ML-r2SCAN meta-GGA predicts that a dilute Sr solute in Zn (space group I4/mmm) has a solution energy referenced to the solute's elemental chemical potential of 0.50 eV.